Compound  Space group  Theory  Result
Ni₄LiMg  #187  ML-r²SCAN  solar absorptance of an opaque sample 34 %
Hf6CuZn5  R-3m  ML-r²SCAN  interband contribution to ε_2 at 3 eV 15